formula  symmetry  functional  bulk modulus K [GPa]
GaGeLi  P63mc, hexagonal  ML-r2SCAN+rVV10  61
FePrTl  Imm2, orthorhombic  ML-r²SCAN  67